Surrogate-model predictions

estimated r2SCAN+rVV10 gives ZrW2 (110) [Fd-3m]/LaMg3 (110) [Fm-3m] an interfacial work of separation of 3.25 J/m^2.
estimated r2SCAN+rVV10 predicts that Fm-3m Rb2Se(111) on Pm-3m KMnF3(111) has an interfacial work of separation of 0.9 J/m^2.
estimated r2SCAN+rVV10 gives NbAs (101) [I4_1md]/PtAs2 (110) [Pa-3] (remark: this method failed a lab check: work of separation) an interfacial work of separation of 2.49 J/m^2.
estimated r2SCAN+rVV10 predicts that C2/m NbTe2(20-1) on P63/mmc CuS(0001) has an interfacial work of separation of 0.99 J/m^2.
estimated r2SCAN+rVV10 gives ZrNi3 (0001) [P6_3/mmc]/Ti2AlC (0001) [P6_3/mmc] an interfacial work of separation of 4.52 J/m^2.
estimated r2SCAN+rVV10 predicts that Na (110) [Im-3m]/GeS (100) [Pnma] (remark: this method failed a lab check: work of separation) has an interfacial work of separation of 0.61 J/m^2.
estimated r2SCAN+rVV10 predicts that YSb (100) [Fm-3m]/BaHCl (101) [P4/nmm] (remark: this method failed a lab check: work of separation) has an interfacial work of separation of 0.95 J/m^2.
estimated r2SCAN+rVV10 gives Fd-3m LiGa(100) on P63mc CdSe(10-10) (remark: this method failed a lab check: work of separation) an interfacial work of separation of 0.89 J/m^2.
estimated r2SCAN+rVV10 predicts that Ni (100) [Fm-3m]/Mg2Ge (111) [Fm-3m] (remark: this method failed a lab check: work of separation) has an interfacial work of separation of 2.25 J/m^2.
estimated r2SCAN+rVV10 predicts that ThN (111) [Fm-3m]/DyH2 (111) [Fm-3m] has an interfacial work of separation of 2.43 J/m^2.
estimated r2SCAN+rVV10 gives KO (010) [Cmce]/KDyS2 (0001) [R-3m] an interfacial work of separation of 0.63 J/m^2.
estimated r2SCAN+rVV10 gives YB12 (100) [Fm-3m]/Bi2TeO6 (010) [Cmce] (remark: this method failed a lab check: work of separation) an interfacial work of separation of 3.66 J/m^2.
estimated r2SCAN+rVV10 gives Nb (110) [Im-3m]/SiO2 (10-10) [P3_221] (remark: this method failed a lab check: work of separation) an interfacial work of separation of 3.36 J/m^2.
estimated r2SCAN+rVV10 gives Pa-3 PdAs2(111) on P6/mmm MgB2(10-11) an interfacial work of separation of 2.16 J/m^2.
estimated r2SCAN+rVV10 predicts that PdGe (101) [Pnma]/BaS3 (100) [P-42_1m] (remark: this method failed a lab check: work of separation) has an interfacial work of separation of 1.07 J/m^2.
estimated r2SCAN+rVV10 gives I41/amd ZrSiO4(100) on I41/amd YPO4(100) an interfacial work of separation of 2.12 J/m^2.